Machine-learning estimates, not calculations

When P63/mmc C(0001) on P63/mmc VP(10-10) is calculated with ML-predicted r²SCAN+rVV10, the work of separation is 0.35 J/m². When Zn(0001) on Mo5Si3(101) (W5Si3 structure) is calculated with ML-predicted r²SCAN+rVV10 (remark: this method has passed no lab check, and failed one on pairs that react), the work of separation is 2.76 J/m². We ran ML-predicted r²SCAN+rVV10 on an orthorhombic Sr$_2$Si(001)/tetragonal PbTiO$_3$(100) stack and found that its work of separation is 1.67 J/m². We ran ML-predicted r²SCAN+rVV10 on an orthorhombic YSi(111)/orthorhombic Ca$_3$AsN(100) stack (remark: this method failed a lab check: work of separation) and found that its work of separation is 0.91 J/m². We ran ML-predicted r²SCAN+rVV10 on F-43m CuI(110) on P63mc KSnAs(10-10) and found that its work of separation is 0.4 J/m². When Pm-3m YAg(110) on Pbcn BiVO4(010) is calculated with ML-predicted r²SCAN+rVV10 (remark: this method failed a lab check: work of separation), the work of separation is 2.35 J/m². We ran ML-predicted r²SCAN+rVV10 on P-3m1 PtSe2(0001) on P-6m2 MoP(10-11) and found that its work of separation is 1.33 J/m². We ran ML-predicted r²SCAN+rVV10 on a hexagonal Re(10$\bar{1}$0)/hexagonal PtSb(10$\bar{1}$0) stack and found that its work of separation is 2.68 J/m².